These calculated values have been blurred a little, so none is exact.

Note that the approximate HSE06 hybrid DFT binding energy Eb for neutral pair from neutral constituents (positive = bound) for Al substituting for Zn next to Li substituting for Zn in wurtzite ZnO (#186) (remark: a level of Li_Zn(0) may be missing; Li_Zn probably holds its hole too weakly here) is about 3.06 eV.
For Ga substituting for Zr next to N substituting for O in monoclinic ZrO2 (#14), the approximate HSE06 hybrid DFT binding energy Eb for neutral pair from neutral constituents (positive = bound) is about 2.48 eV.
Density functional theory with approximate HSE06 hybrid DFT puts the binding energy Eb for neutral pair from neutral constituents (positive = bound) for F on O's site next to La on Hf's site in HfZrO4 (Pc, an ordered alloy) at 5.3 eV.
Based on approximate HSE06 hybrid DFT, the binding energy Eb for neutral pair from neutral constituents (positive = bound) for Sr substituting for Hf next to Ta substituting for Hf in polar orthorhombic HfO2 (#29) is estimated at 3.33 eV.
For the binding energy Eb for neutral pair from neutral constituents (positive = bound) of Mg on Sc's site next to Zr on Sc's site in cubic Sc2O3 (Ia-3), approximate HSE06 hybrid DFT yields 4.3 eV.
With exchange and correlation described by approximate HSE06 hybrid DFT, the binding energy Eb for neutral pair from neutral constituents (positive = bound) for a substitutional Bi atom next to a substitutional S atom in Si-I is about 0.95 eV.
